Machine-learning estimates, not calculations

Task: estimate the ML-estimated HSE06 result for a nearest-neighbor pair of an O_i interstitial and gold in place of one carbon atom in 4H-SiC.
Answer: energy gain upon Au_C(-2) + O_i(0) → Au_C–O_i(-2) 0.83 eV

Q: What does ML-predicted HSE06 give for a Mn interstitial beside N in place of one O atom in monoclinic HfO2?
A: The neutral complex dissociation energy is 2.73 eV.